Machine-learning estimates:

compound	space group	method	states at the Fermi level [per eV per atom]
Hf2Ta22Co21N9	P63mc	ML-r2SCAN meta-GGA	0.52
Mg$_{3}$Pd	Pm$\bar{3}$m, cubic	ML-r2SCAN meta-GGA	0.36
Ga$_{2}$Sn$_{2}$BiSb$_{5}$	P$\bar{4}$m2, tetragonal	ML-r2SCAN+rVV10	0.20
Sr$_{4}$SiZn	F$\bar{4}$3m, cubic	ML-r2SCAN meta-GGA	0.47
Rh2GeSi	Pmmn	ML-r2SCAN meta-GGA	0.28
V$_{8}$Y$_{2}$Co	C2/m, monoclinic	ML-r2SCAN meta-GGA	0.9
MgZn$_{2}$As$_{2}$Pd$_{10}$	C2/m, monoclinic	ML-r2SCAN meta-GGA	0.35
Pd$_{4}$MnCu	P6$_{2}$22, hexagonal	ML-r2SCAN meta-GGA	0.53